# Learned estimates of DFT results for known or invented materials

[ML-r²SCAN+rVV10] stack of two HfSiTe monolayers (remark: this method failed a lab check): work of separation = 0.442 J/m²
[ML-r²SCAN+rVV10] Rb3KAg2As2 in Pm: electron effective mass = 0.37 m_e